Task: estimate the ML-r2SCAN meta-GGA result for Sr2Cu3AgSe4 [P-4m2].
Answer: bulk modulus (K) 62 GPa

Q: What does ML-r2SCAN meta-GGA give for orthorhombic PdCu₃Sc₄ [#47]?
A: The bulk modulus (K) is 103 GPa.

Q: What does ML-r2SCAN meta-GGA give for tetragonal Ca₈Cu₄Y [#139]?
A: The bulk modulus (K) is 28 GPa.

Q: What does ML-r2SCAN meta-GGA give for orthorhombic AgMg₂Ba [#63]?
A: The bulk modulus (K) is 29 GPa.

Task: estimate the ML-r2SCAN meta-GGA result for tetragonal Al₃WY₄ [#123].
Answer: bulk modulus (K) 75 GPa

Task: estimate the ML-r2SCAN meta-GGA result for Sc18Te2As4Se11 [C2/m].
Answer: bulk modulus (K) 81 GPa

Q: What does ML-r2SCAN meta-GGA give for hexagonal VTaAu₂Se₄ [#187]?
A: The bulk modulus (K) is 72 GPa.

Q: What does ML-r2SCAN meta-GGA give for melilite-type Be₂Pr₂GeO₇?
A: The bulk modulus (K) is 153 GPa.

Task: estimate the ML-r2SCAN meta-GGA result for tetragonal Zn₄Pt₂Th [#136].
Answer: bulk modulus (K) 132 GPa

Task: estimate the ML-r2SCAN+rVV10 result for tetragonal CH₃NdO₇S [#76].
Answer: bulk modulus (K) 46 GPa

Task: estimate the ML-r2SCAN meta-GGA result for rhombohedral Zn₃Co₄Mg [#166].
Answer: bulk modulus (K) 129 GPa

Task: estimate the ML-r2SCAN meta-GGA result for MgSi3Ge3Rh4 [I-42m].
Answer: bulk modulus (K) 158 GPa